Formula & Symmetry & Method & Result \\
\hline
Rb4H2BrCl & P2/m & ML-r2SCAN+rVV10 & hole mass 10.6 m_e \\
trigonal Co2 Ga3 In1 Tm3 & #164 & ML-r2SCAN & resistivity at 300 K 50 μΩ cm \\